Throughout this document, values are a machine-learned model's estimates of what the named functional would produce, not calculations or measurements. Some random noise has been added.

Evaluating the relaxed separation energy per unit area for Cu(111) on bixbyite-structured Y2O3(110) with C at a dose of 3.8e14 cm^-2 trapped beneath the film (remark: not checked against measurements) with surrogate r2SCAN gives 0.8 J/m2.
Method: surrogate HSE06; property: binding energy for neutral defects (isolated defects minus complex); structure: arsenic incorporated on the oxygen sublattice neighboring a gallium vacancy in InGaZnO₄ (#10, an ordered alloy); value: about 6.25 eV.
If you need the neutral binding energy (referenced to the two isolated neutral defects, positive if pairing is favoured) for the Be-on-Mo substitution and an added Cr atom on top of the layer on neighbouring sites in 1L MoS2, surrogate HSE06 gives 4.5 eV.
The entry for a single S adatom next to a single Co adatom in 1L MoS2 (remark: all defects neutral) records the surrogate HSE06 pair binding energy as about 2.7 eV.
Checked the surrogate r2SCAN+rVV10 relaxed work of separation (cost per unit area of detaching the film, with the impurity on the more favourable face) for the Pt(001)/wurtzite-structured ZnO(10-10) interface after the addition of 8.4e14 atoms/cm² of C (remark: this method failed a lab check: a work of adhesion's change between two substrates) and got about 1.6 J/m2.
The table lists the surrogate r2SCAN interfacial segregation energy (energy at the preferred interface site, taking the semiconductor interior as zero) for one Mn atom in an interstitial position at the boundary between Si(110) and a film of ZrSi (remark: an idealized interface) as -2.82 eV.
At the surrogate HSE06 level, the pair binding energy (energy released on pairing) for neutral pair from neutral constituents for Sn on Ge's site next to Sr on Si's site in zinc-blende SiGe (F-43m, an ordered alloy) is about 0.21 eV.
Our surrogate HSE06 estimate of the overall cluster binding energy (all species neutral, positive when more stable than the fully separated parts) for a dopant-vacancy complex of composition Bi2CV in diamond-cubic Ge is 3.9 eV.
The surrogate HSE06 binding energy (positive if they attract) (between neutral defects) for the Mo-C pair (Mo_Al–C_N) in AlN is 2.55 eV.
